Neural-network predictions for known or invented materials

## GaInCo2S4 [I-4, no. 82], migration of the cobalt interstitial, ion charge: 1, path: the easiest
ML-HSE06 on a learned potential's paths results
migration energy ΔEm: 0.74 eV